RaFe₄Sb₂O₁₂ in P4̄, #81 / ML-r2SCAN+U / maximum spin moment within an atomic sphere: 4.0 μB
Sc₂CuZn in P4/mmm, #123 / ML-DFT (r2SCAN) / maximum spin moment within an atomic sphere: 0.3 μB
Te₆H₁₄ClEuN₁₀S₇ in P1̄, #2 / ML-r2SCAN+rVV10 / maximum spin moment within an atomic sphere: 6.3 μB
SrRuF5 in P21/c / ML-DFT (r2SCAN) / maximum spin moment within an atomic sphere: 0.6 μB
SrRuZnP in P4/nmm / ML-r2SCAN+rVV10 / maximum spin moment within an atomic sphere: 0.1 μB
CsMn2OS2 in P4/mmm / ML-DFT (r2SCAN) / maximum spin moment within an atomic sphere: 3.8 μB
Cs₂RuBr₂F₄ in Fmmm, #69 / ML-DFT (r2SCAN) / maximum spin moment within an atomic sphere: 1.2 μB
Ca₂MoF₅ in C2/c, #15 / ML-r2SCAN+U / maximum spin moment within an atomic sphere: 1.8 μB
Y₇ScAl₂VGa in R32, #155 / ML-DFT (r2SCAN) / maximum spin moment within an atomic sphere: 2.6 μB
TiMo₂P in Cmcm, #63 / ML-DFT (r2SCAN) / maximum spin moment within an atomic sphere: 0.3 μB
Ti₃Mn₃GaGe₂ in P6̄2m, #189 / ML-DFT (r2SCAN) / maximum spin moment within an atomic sphere: 3.3 μB
K2BaOs2O7 in I4/mmm / ML-DFT (r2SCAN) / maximum spin moment within an atomic sphere: 1.1 μB
Sr3CrTa3N8 in R-3m / ML-DFT (r2SCAN) / maximum spin moment within an atomic sphere: 2.4 μB
MgNiScS3 in Cmcm / ML-DFT (r2SCAN) / maximum spin moment within an atomic sphere: 0.8 μB
Mn₃Ga₂Al₂ in C2/m, #12 / ML-DFT (r2SCAN) / maximum spin moment within an atomic sphere: 3.3 μB
BaMnP₂ in Cmce, #64 / ML-DFT (r2SCAN) / maximum spin moment within an atomic sphere: 3.1 μB